Within ML-r²SCAN+rVV10, a-InSnBON (32.9 at.% In, 6.3 at.% Sn, 3 at.% B, 40.5 at.% O and 17.3 at.% N) (remark: a learned potential made the glass) is found to have a density of 6.6 g/cm³.

Within ML-HSE06, Cs<sub>4</sub>NaLi<sub>3</sub>B<sub>8</sub>Cl<sub>32</sub> (P-3, #147) is found to have an electronic permittivity of 2.5.

SrMnGeZn<sub>2</sub> (Imm2, #44) was studied in ML-r2SCAN, where its formation energy equals -0.4 eV/atom.

Within ML-r²SCAN+rVV10, La(111) on MgF2(100) (rutile structure) (remark: this method failed a lab check) is found to have a work of separation of 0.7 J/m².

the Fe(110)–MgWO<sub>4</sub>(−111) (wolframite type) interface was studied in ML-r²SCAN+rVV10 (remark: this method failed a lab check), where its work of separation equals 1.4 J/m².

AlSrF5 (P212121) was studied in ML-r2SCAN, where its hole mass equals 19 m_e.

AsTi2Te4 (C2/m) was studied in ML-r2SCAN, where its plasma frequency equals 2.3 eV.

Within ML-r2SCAN, amorphous B56S44 oxide (remark: a learned potential made the glass) is found to have a static dielectric constant of 4.6.

Within ML-r²SCAN+rVV10 with HSE06 band edges, Au(100) (Fm-3m) deposited on As<sub>2</sub>Te<sub>3</sub>(001) (C2/m) (remark: this method failed a lab check) is found to have an electron barrier of 0.2 eV.

a-Te-Si-Ge (23 at.% Si and 15 at.% Ge, balance Te) was studied in ML-r²SCAN+rVV10 (remark: a learned potential made the glass), where its formation energy equals 0.0 eV/atom.

AgGe<sub>4</sub>As<sub>3</sub> (P-43m, #215) was studied in ML-r2SCAN, where its plasma frequency equals 1.6 eV.

Within ML-r²SCAN+rVV10, amorphous Hf55Sr35Y10 oxide (remark: a learned potential made the glass) is found to have a Young's modulus of 97 GPa.